formula	space group	case	theory	remark	result
La$_{6}$Sn$_{3}$N$_{2}$	I4/mmm	-	ML-HSE06 hybrid DFT	-	predicted band gap 0.0 eV
PbAs$_{2}$Se$_{4}$ in bilayer form	-	-	ML-r2SCAN+rVV10	this method failed a lab check	work of separation 0.32 J/m²
NaHGa$_{2}$O$_{4}$	I$\bar{4}$	-	ML-r2SCANh	-	electronic permittivity 2.7
FeAsS	P21/c	F on S's site	ML-r2SCAN with HSE06 band edges	further charges may be stable	transition level above valence band (+1/0) 0.5 eV
Sn	I41/amd	dilute Mn solute	ML-r2SCAN meta-GGA	-	heat of solution from its element 0.5 eV
Tl$_{3}$BS$_{3}$	P2$_{1}$/m	(111) face, from the bulk band edges	ML-r2SCAN+rVV10	-	ionization potential 4.8 eV
ordered GeTe$_{0.875}$S$_{0.125}$	R3m	-	ML-G0W0 with spin-orbit coupling	-	predicted band gap 0.6 eV
Rb$_{2}$LiNbTe$_{4}$PbS$_{2}$	P2$_{1}$/c	-	ML-GW (G₀W₀@r2SCAN)	-	predicted band gap 1.4 eV
titanium nitride (001) in contact with scandium diboride (10$\bar{1}$1) (aluminium diboride structure)	-	-	ML-r2SCAN+rVV10	this method failed a lab check	work of separation 1.8 J/m²
Fe$_{4}$Ni$_{3}$Sb	Immm	-	ML-r2SCAN meta-GGA	-	plasma frequency 4.7 eV
V$_{2}$PSe$_{10}$	P2$_{1}$2$_{1}$2	Bi$_{\mathrm{Se}}$ defect	ML-HSE06 hybrid DFT	further charges may be stable	transition level above valence band (0/-1) 1.0 eV
Pnma Sr2Si(100) on R-3 NaBiO3(0001)	-	-	ML-r2SCAN+rVV10	this method failed a lab check	work of separation 3.5 J/m²
Ge$_{0.53125}$Si$_{0.46875}$–Si$_{0.71875}$Ge$_{0.15625}$Sn$_{0.125}$ heterointerface (substrate: Si$_{0.65625}$Ge$_{0.34375}$(001))	-	-	ML-HSE06+SOC	this method failed a lab check	hole barrier from the first layer into the second -0.1 eV
a-FeNiAlB (atomic ratio Fe:Ni:Al:B = 50:24:8:18)	-	-	ML-r2SCAN meta-GGA	a learned potential made the glass	formation energy -0.1 eV/atom
Al0.0625Ga0.9375N/In0.3125Ga0.6875N on GaN(0001)	-	-	ML-HSE06+SOC	this method failed a lab check	electron barrier from the first layer into the second -0.9 eV
non-crystalline W$_{14.6}$Al$_{8.4}$Hf$_{6.9}$O$_{70.1}$	-	-	ML-r2SCAN meta-GGA	a learned potential made the glass	static dielectric constant 10
YTiNbO$_{6}$	P$\bar{3}$1c	(11$\bar{2}$2) face	an ML model of the study of adsorption in HSE06 (starting from r2SCAN's structures)	-	adsorption energy of S by HSE06 0.8 eV
PtSn3O5	P2/m	-	ML-r2SCAN+rVV10	-	energy of formation -1.5 eV per atom
ordered Ga$_{0.75}$Al$_{0.25}$As	P$\bar{4}$3m	diffusion of interstitial Al, ion charge: 3, path: the easiest	ML-HSE06 on a learned potential's paths	-	migration barrier 1.0 eV
Ba3Gd4O9	R32	-	ML-r2SCAN meta-GGA	-	hole mass 4 m_e
Cs$_{6}$Ag$_{2}$Sn$_{7}$N	C2/m	-	ML-HSE06 hybrid DFT	-	predicted band gap 0.9 eV
ordered GaCuTe$_{1.5}$Se$_{0.125}$S$_{0.375}$	C2/c	(011) face	ML-r2SCAN+rVV10	-	surface energy 0.5 J/m²
ordered Al$_{1.5}$Ga$_{1.5}$TeAs$_{3}$	Amm2	Va$_{\mathrm{As}}$ defect	ML-r2SCAN+rVV10 with HSE06 band edges	further charges may be stable	transition level above valence band (+1/0) 0.3 eV
Mg$_{2}$O(SeO$_{4}$)	C2/m	at 300 K	ML-r2SCAN+U	-	isotopically pure lattice thermal conductivity 3.0 W/(m K)